Estimates for ideal, clean interfaces

Q: What does estimated r2SCAN+rVV10 give for Ag (110) on a Co2MnGe (110) substrate?
A: The work of separation per unit area is 2.53 J/m^2.

Q: What does estimated r2SCAN+rVV10 give for RuAl(110) on La2SiO5(100) (X1 oxyorthosilicate structure) (remark: this method failed a lab check: a work of adhesion's change between two substrates)?
A: The interface separation energy is 1.12 J/m^2.